## Ta2MnPt [P4/mmm]
ML-r²SCAN results
enthalpy of formation: -0.33 eV atom⁻¹

## CoIrP₆ [Pmmm]
ML-r²SCAN results
enthalpy of formation: -0.54 eV atom⁻¹